# Values estimated by a neural network for known or invented materials (not first-principles results)

a-Hf<sub>0.45</sub>Y<sub>0.25</sub>La<sub>0.17</sub>Si<sub>0.13</sub>O<sub>1.79</sub> was studied in ML-r2SCAN+rVV10 (remark: a learned potential made the glass), where its tensile modulus equals 113 GPa.

Within ML-RPBE, a rhombohedral Ti<sub>2</sub>MnN(0001) slab in R-3m is found to have a RPBE adsorption energy of CO of -2.39 eV.

Within ML-DFT-r2SCAN, a triclinic Ni<sub>7</sub>RhSi<sub>8</sub>(010) slab in P-1 is found to have an E<sub>vac</sub> − E<sub>F</sub> of 4.74 eV.

Within ML-DFT-r2SCAN, crystalline IrRu on amorphous HfO2 with 4.5 O/nm² between them (remark: a learned potential made the glass) is found to have an unrelaxed work of separation of 1.73 J m⁻².

Within ML-DFT-r2SCAN, tetragonal GdNi<sub>2</sub>P<sub>2</sub> in I4/mmm is found to have a modulus of rigidity (G) of 90 GPa.

Ag₂BaSnSe₄(001) grown on Ca₃PN(100) was studied in ML-r2SCAN+rVV10 with HSE06 band edges, where its valence band lineup (Ag<sub>2</sub>BaSnSe<sub>4</sub> measured from Ca<sub>3</sub>PN) equals -0.25 eV.

cubic PdIr<sub>2</sub>S<sub>4</sub> in Fd-3m was studied in ML-r2SCAN+rVV10, where its bulk modulus K equals 145 GPa.

monoclinic KNa<sub>2</sub>BiI<sub>6</sub> in C2 was studied in ML-GW (G₀W₀@HSE06), where its predicted energy band gap equals 4.42 eV.

Within ML-r2SCAN+rVV10, amorphous Ge68Zr25Zn5Bi2 oxide (remark: a learned potential made the glass) is found to have a density ρ of 4.46 g/cc.

The (011) surface of GaPO4 in Cmcm (from the bulk band edges) was studied in ML-DFT-r2SCAN, where its E<sub>vac</sub> − E<sub>VBM</sub> equals 8.85 eV.

cubic BaSnO<sub>3</sub>(100) covered by orthorhombic BiInO<sub>3</sub>(110) was studied in ML-r2SCAN+rVV10 with HSE06 band edges, where its valence band lineup (BiInO<sub>3</sub> measured from BaSnO<sub>3</sub>) equals 0.89 eV.

triclinic C<sub>28</sub>H<sub>28</sub>N<sub>2</sub>O<sub>8</sub> in P-1 was studied in ML-r2SCAN+rVV10, averaged at 300 K, where its mean hole effective mass m<sub>h</sub>* equals 9.5 m0.

tetragonal RbGdS<sub>4</sub> in P4/nbm was studied in ML-DFT-HSE06, where its predicted energy band gap equals 2.07 eV.

triclinic LiZn<sub>6</sub>Mo<sub>16</sub>TcO<sub>56</sub> in P1 was studied in ML-DFT-r2SCAN, where its modulus of rigidity (G) equals 16.1 GPa.

Within ML-DFT-r2SCAN, tetragonal Sr<sub>5</sub>GeSi<sub>2</sub> in I4/mcm is found to have a bulk modulus K of 33.5 GPa.

amorphous Si77Nb14B9 oxide was studied in ML-DFT-r2SCAN (remark: a learned potential made the glass), where its static dielectric constant equals 4.70.

Within ML-DFT-r2SCAN, an orthorhombic MnNi<sub>4</sub>(010) slab in Cmmm is found to have an E<sub>vac</sub> − E<sub>F</sub> of 4.59 eV.

Within ML-r2SCAN+U, tetragonal Ti<sub>2</sub>InO<sub>6</sub> in P-42<sub>1</sub>m is found to have a predicted energy band gap of 0.00 eV.

monoclinic C<sub>2</sub>H<sub>4</sub>BrN<sub>3</sub> in P2<sub>1</sub>/c was studied in ML-DFT-HSE06, where its predicted energy band gap equals 5.07 eV.

Fe(110)/M′-fergusonite-structured YTaO<sub>4</sub>(−111) was studied in ML-r2SCAN+rVV10 with HSE06 band edges, where its Schottky barrier to the conduction band equals 1.67 eV.

Within ML-r2SCAN+rVV10, Rb4TeSe in P4/mmm is found to have an electron effective mass m* of 0.35 m0.

tetragonal KCa<sub>2</sub>Mg<sub>12</sub>Ga<sub>3</sub> in I4<sub>1</sub>/amd was studied in ML-DFT-r2SCAN, where its bulk modulus K equals 35.6 GPa.

orthorhombic Rb<sub>2</sub>MoSe<sub>4</sub> in Pnma was studied in ML-r2SCAN+rVV10, where its effective hole mass equals 1.17 m0.

Within ML-DFT-r2SCAN, a tetragonal CaSiAs<sub>2</sub>(001) slab in P4<sub>1</sub>2<sub>1</sub>2 is found to have an E<sub>vac</sub> − E<sub>VBM</sub> of 5.08 eV.